Estimates from a network trained on simulations:

ML-r²SCAN+rVV10 predicts that orthorhombic Y3Ge5(001) deposited on tetragonal Cu2ZnSiTe4(001) (remark: this method failed a lab check) has a separation work of 1.02 J/m^2.